Within ML-r²SCAN, NpCuTaTe in No. 129 is found to have an imaginary part of the relative permittivity at 633 nm of 16.3. Within ML-r2SCAN+U, Ba$_{6}$LiIn(BO$_{3}$)$_{6}$ in No. 2 is found to have a centroid of the phonon DOS of 446 cm-1. Within ML-r2SCAN+U, BaCr2FeSi2Ni6O18 in P2/m is found to have a transverse contraction ratio of 0.282. Within ML-r2SCAN+rVV10 with HSE06 band edges, a hexagonal MoS$_{2}$(0001)/BaS(100) junction is found to have a conduction band offset of MoS$_{2}$ with respect to BaS of -1.87 eV. Y$_{4}$Si$_{5}$Ge$_{5}$As$_{4}$ in No. 8 was studied in ML-r²SCAN (remark: probably metallic, and in good metals electrons carry most of the heat), where its theoretical minimum κ$_{L}$ equals 0.818 W/m·K. A neutral Mn vacancy in YTa2Mn6Ge7 in Cmmm (Mn-rich) was studied in ML-r²SCAN, where its defect formation energy (no ionic relaxation) equals 1.19 eV. Within ML-HSE, Ba$_{3}$FeO$_{6}$ in No. 14 is found to have an optical index n of 2.34. non-crystalline Ge$_{0.34}$S$_{0.33}$Se$_{0.17}$As$_{0.16}$ was studied in ML-r2SCAN+rVV10 (remark: a learned potential made the glass), where its mean coordination number equals 2.8. Nb$_{3}$Mg in No. 123 was studied in ML-r²SCAN, where its elastic modulus c$_{12}$ equals 97 GPa. Within ML-r²SCAN, SrCuP$_{2}$O$_{7}$ in No. 14 is found to have a d ln M/d ln V of 0.03. Co$_{4}$C in No. 65 was studied in ML-r²SCAN, where its cohesive energy (E$_{coh}$) equals 5.07 eV/atom. BaAl$_{2}$S$_{4}$ in No. 14 was studied in ML-r²SCAN, where its conduction-band density-of-states effective mass equals 1.26 m0. Within ML-r²SCAN, Sc$_{4}$Al$_{3}$RuO$_{5}$ in No. 1 is found to have an elastic modulus c$_{11}$ of 247 GPa. Within ML-r²SCAN, Sr$_{3}$Nb$_{6}$Ge$_{4}$O$_{26}$(10-10) surface in No. 189 is found to have an estimated surface bandgap E$_{g}$ of 1.92 eV. SrAgScTe$_{3}$ in No. 11 (temperature: 300 K) was studied in ML-r²SCAN, where its % of heat-carrying phonon scattering from 4ph processes equals 10.4. Within ML-r2SCAN + SOC, Cs$_{9}$Ag$_{9}$Hg$_{2}$P$_{10}$ in No. 166 is found to have a r²SCAN bandgap including SOC of 1.19 eV. K$_{2}$TiHf$_{3}$O$_{9}$ in No. 176 was studied in ML-r²SCAN, where its effective hole mass for density of states calculations equals 8.2 m0. Nb3V2Mo in Imma was studied in ML-r²SCAN, where its ρλ product along the least favorable axis equals 14.5 ×10⁻¹⁶ Ω m². LiZrNiIn in No. 216 was studied in ML-r2SCAN + SOC, where its conduction-band spin-splitting constant α equals 0.0970 eV Å. Ba4N2Se in Cmcm was studied in ML-r²SCAN, where its effective longitudinal optical phonon frequency equals 31.1 meV. Within ML-r²SCAN, Mg$_{6}$NiAu$_{5}$ in No. 65 is found to have a total DOS at the Fermi energy calculated with SOC of 0.315 per eV per atom. Within ML-r²SCAN, Mg4RhCu in P4/mmm is found to have an imaginary part of the relative permittivity at 633 nm of 16.4. a VRh contact to AlP(001) was studied in ML-r2SCAN with HSE06 band edges (remark: this method failed a lab check), where its p-SBH equals 1.52 eV. CaLa2Si2 in P4/mbm was studied in ML-r²SCAN, where its reflectivity (450 nm) equals 47.2 %.